Ca2GdIn9 (space group P4/mmm) by ML-DFT (r2SCAN) => interband ε_2 at 1 eV 59